Estimates from a network trained on simulations for real and hypothetical materials (not simulated directly).

Within ML-r2SCAN, the Ca-Zn-Au compound Ca4ZnAu3 [Pmm2] is found to have an elastic tensor component C44 of 23.3 GPa. radium platinum sulfide (RaPt2S4) [P21/m] was studied in ML-r2SCAN+rVV10, where its elastic tensor component C44 equals 21.1 GPa. Cu6Se2S [C2/m] was studied in ML-r2SCAN, where its elastic tensor component C44 equals 18.8 GPa. Within ML-r2SCAN, aluminum tin molybdenum phosphide (Al3Sn2Mo3P5) [Fdd2] is found to have an elastic tensor component C44 of 69.9 GPa. Within ML-r2SCAN, YCoGeO5 [Pca21] is found to have an elastic tensor component C44 of 86.7 GPa. Within ML-r2SCAN, the Rh-Ga-Sn compound Rh9GaSn2 [P-62m] is found to have an elastic tensor component C44 of 93.6 GPa. MgCoTeO6 [P-31c] was studied in ML-r2SCAN+U, where its elastic tensor component C44 equals 61.3 GPa. Within ML-r2SCAN+rVV10, SbPoI [C2/m] is found to have an elastic tensor component C44 of 12.4 GPa.